Crystal & Space group & Theory & Interband ε2 (1.5 eV) \\
\hline
Ga4Mn5Sr2 & Fmmm & ML-r2SCAN & 20.1 \\
InZr5 & P-62m & ML-r2SCAN & 33.8 \\
Co4CuGa3Sr2 & P4mm & ML-r2SCAN & 23.3 \\
SrYb2Mg2Ga2 & R-3m & ML-r2SCAN & 22.3 \\